Output of a DFT surrogate for materials that may not exist:

We ran ML-DFT-r2SCAN on ScY deposited on amorphous ZrO₂ (remark: a learned potential made the glass) and found that its unrelaxed work of separation is 4.96 J/m².
We ran ML-DFT-r2SCAN on CuS₂Y (Pnma) and found that its electronic permittivity by r2SCAN is 7.09.
We ran ML-r2SCAN+rVV10 on a-SnO₂–ZnO–Al₂O₃–GeO₂ (53.9 mol% SnO₂, 27 mol% ZnO, 12.4 mol% Al₂O₃, 6.7 mol% GeO₂) (remark: a learned potential made the glass) and found that its density is 5.68 g/cm³.
We ran ML-DFT-r2SCAN on CInLaO(01-12) surface (R-3m) (from the bulk band edges) and found that its ionization energy is 3.37 eV.
When Ta5Si3 on InAlAs2(001) is calculated with ML-DFT-r2SCAN, the interface energy is 1.28 J/m².
When Al₂GeMgN₄(102) surface (I-42m) is calculated with an ML model of the study of adsorption in HSE06+D4 (starting from r2SCAN's structures), the adsorption energy of CO by HSE06+D4 is -1.42 eV.
When Fm-3m RbF (100) with a P2₁/c La₂SiO₅ (010) overlayer is calculated with ML-r2SCAN+rVV10 with HSE06 band edges, the valence offset (film less substrate) is 2.28 eV.
We ran ML-DFT-HSE06 on the (010) surface of NaAgSe (Pnma) (from the bulk band edges) and found that its ionization energy is 4.99 eV.
When the Pm-3m TmTl (111)/I4₁/amd YPO₄ (110) interface is calculated with ML-r2SCAN+rVV10 with HSE06 band edges (remark: this method failed a lab check; 4f levels left out), the electron barrier is 1.99 eV.
We ran ML-r2SCAN+rVV10 on Br₁₂Ca₃Cs₄I₂Pt (P6₃) and found that its hole mass is 4.5 m_e.
When amorphous Sb32As15Se21S32 is calculated with an ML model of a learned potential, the density is 4.41 g/cm³.
When Nᵢ in Ba₂MgN₂ (I4/mmm) (in the growth that favours it most) is calculated with ML-r2SCAN with HSE06 band edges (remark: further charges may be stable), the formation energy with Fermi level in mid gap is 1.46 eV.
We ran ML-DD-RSH-CAM on As vacancy in MgCdSn2As4 (I-4) (remark: further charges may be stable) and found that its transition level above valence band (+1/0) is 0.49 eV.
We ran ML-r2SCAN+rVV10 on a-Al₈As₃₅S₅₇ (at.%) (remark: a learned potential made the glass) and found that its density is 3.09 g/cm³.
When the (311) surface of Li2Ni3F8 (P4332) is calculated with ML-r2SCAN+U, the surface energy is 0.76 J/m².
When the junction between InₓAl₁₋ₓAs (x = 0.6875) and In₀.₅₆₂₅Al₀.₄₃₇₅As₀.₅₆₂₅Sb₀.₄₃₇₅, pseudomorphic on InAs(001) is calculated with ML-HSE06 + SOC (remark: this method failed a lab check), the hole barrier from the first layer into the second is -0.22 eV.
When ordered BaSe₀.₇₅S₀.₂₅ (I4/mmm) (at 300 K) is calculated with ML-r2SCAN+rVV10, the isotopically pure lattice thermal conductivity is 6.3 W/(m K).
When single-layer SnS on a HfN (100) electrode is calculated with ML-r2SCAN+rVV10, the unrelaxed work of separation is 1.93 J/m².
When Al₂F₂O₅Ra₃(103) surface (I4/mmm) is calculated with ML-DFT-r2SCAN, the ionization energy is 3.63 eV.
We ran ML-DFT-r2SCAN on the (In_Ga + Ga_In) defect complex in ordered In₀.₅Ga₀.₅Se₀.₅S₀.₅ (P-3m1) (charge: 0) and found that its energy to exchange two nearby atoms is 0.38 eV.
We ran ML-r2SCAN+rVV10 on Fm-3m Xe (111) covered by Immm LiC (112) (remark: this method failed a lab check) and found that its work of separation is 0.14 J/m².
When Pm-3m YPt3(100) on Ia-3 In2O3(110) is calculated with ML-r2SCAN+rVV10 with HSE06 band edges (remark: this method failed a lab check), the electron barrier is -0.31 eV.
When Cu_In in FInO (P4/nmm) (in the growth that favours it most) is calculated with ML-r2SCAN with HSE06 band edges (remark: further charges may be stable), the formation energy with Fermi level in mid gap is 1.39 eV.
When BiBr₂Se₇ (P2₁/c) is calculated with ML-DFT-HSE06, the predicted band gap is 1.87 eV.